Crystal  Symmetry  Case  Functional  Remark  Result
nickel rhodium copper germanide (NiRhCuGe)  #216  -  ML-r²SCAN  -  Young's modulus 94 GPa
EuO₄Sb  #88  -  ML-r²SCAN  -  isochoric specific heat at 298 K 0.34 J/(g K)
Ca-Y-Co compound CaY₂Co  #12  -  ML-r²SCAN  -  cohesive energy 3.8 eV/atom
C₄H₆LiN₃O₆  #2  -  ML-r2SCAN+rVV10 and r2SCAN  -  elastic constant (C12) 17 GPa
yttrium platinum germanide (Y₂PtGe₂)  #105  -  ML-PBEsol  -  density 8.4 g/cm³
Al₃Sc(111)/BaSO₄(100) (baryte type)  -  -  ML-r2SCAN+rVV10  this method failed a lab check  contact angle 131 degrees
tin bismuth silicide (Sn₅BiSi)  #123  -  ML-r²SCAN  -  reflectance (633 nm) 78 %
Al₂O₆Te  #58  at 300 K  ML-r²SCAN  -  median speed (heat carriers) 4.4 km/s
Re17Fe12  P63/m  -  ML-r²SCAN  -  interband ε2 (2 eV) 35
Cl₂Re₃Te₄Tl  #2  -  ML-r2SCAN+rVV10 shifted to the HSE06 gap  -  birefringence at long wavelengths 0.23
Mg-Cu-Ni-Rh compound Mg₈Cu₄Ni₃Rh  #166  -  ML-r²SCAN  -  least unscreened plasma energy over polarisations 5.5 eV
copper vanadium telluride (Cu₃VTe₄)  #156  -  ML-r2SCAN+rVV10  -  resistivity times mean free path 76 ×10⁻¹⁶ Ω m²
Ga-Pt-Au compound Ga₄Pt₅Au  #123  -  ML-r²SCAN  -  elastic constant (C12) 140 GPa
Ag2MnTe2  Ibam  -  ML-r2SCAN+rVV10  -  distance to the next valence band 0.02 eV
sodium thallium vanadium chloride (NaTl₂VCl₆)  #12  -  ML-r2SCAN+U+rVV10 shifted to the HSE06 gap  -  Abbe number 26
C₄H₁₄N₂O₆P₂Zn₂  #14  -  ML-r2SCAN+rVV10  -  elastic constant (C33) 40 GPa